Estimates, from a fitted model

For each compound: ML-estimated energy of formation [eV/atom]; ML-estimated heat conductivity [W/mK]
TbSb4 | -0.52 9.7
Be2Nb (No. 191) | -0.28 45.7
SiRuF6 | -2.66 2.97
Ag0.28Te0.72 | -0.05 6.1
BaLa0.94Ce0.06I4 | -1.85 0.57
Tl2ZnGe3O10 | -1.55 2.81
GaO3 | -1.22 6.2
TlSn2Cu2 | -0.02 38.3